Estimated by a model fitted to DFT

* Fm-3m Ca(110) on I4/mmm TiGa3(001): ML-r2SCAN+rVV10 work of separation 1.81 J/m²
* Fm-3m K$_2$O (110)/F-43m InSb (100): ML-r2SCAN+rVV10 work of separation 1.07 J/m²
* I4/mmm MoSi$_2$ (001)/R-3m Ti$_5$Al$_2$C$_3$ (0001): ML-r2SCAN+rVV10 work of separation 4.61 J/m²
* P6$_3$/mmc Ru (0001)/Pm-3m ZrIr$_3$ (111): ML-r2SCAN+rVV10 work of separation 5.95 J/m²
* I-42d SiO$_2$ (101)/R-3m B (10-11): ML-r2SCAN+rVV10 work of separation 3.25 J/m²
* P6/mmm BaAg$_5$ (0001)/R-3 Ba$_2$BiSbO$_6$ (0001): ML-r2SCAN+rVV10 (remark: this method failed a lab check: work of separation) work of separation 1.22 J/m²
* Pm-3m TmTl (111)/Fm-3m Co$_2$FeAl (111): ML-r2SCAN+rVV10 work of separation 3.31 J/m²
* RuAl (110) on top of Ti-ended 211 MAX-structured Ti$_2$GaC (0001): ML-r2SCAN+rVV10 (remark: this method has passed no lab check, and failed one on pairs that react) work of separation 5 J/m²
* Pm-3m HoMg (100)/Fm-3m CeO$_2$ (110): ML-r2SCAN+rVV10 (remark: this method failed a lab check: work of separation) work of separation 3.14 J/m²
* Sr (111) on top of FeB-structured ZrSi (210): ML-r2SCAN+rVV10 (remark: this method has passed no lab check, and failed one on pairs that react) work of separation 1.57 J/m²
* I4$_1$/amd MoB (001)/I4/mcm V$_5$Si$_3$ (100): ML-r2SCAN+rVV10 work of separation 4.57 J/m²
* Pnma ThSe2(101) on P42/mnm TiO2(100): ML-r2SCAN+rVV10 work of separation 0.86 J/m²
* Fm-3m ThSe (100)/C2/m Nb$_2$Se (001): ML-r2SCAN+rVV10 work of separation 1.17 J/m²
* Pm-3m ThTe (110)/Fm-3m Co$_2$FeSi (100): ML-r2SCAN+rVV10 work of separation 2.95 J/m²
* R-3c LaAlO$_3$ (0001)/C2/c ZnSiO$_3$ (100): ML-r2SCAN+rVV10 work of separation 1.71 J/m²
* Pm-3m ZrRu(110) on Fm-3m CoSi2(110): ML-r2SCAN+rVV10 work of separation 4.05 J/m²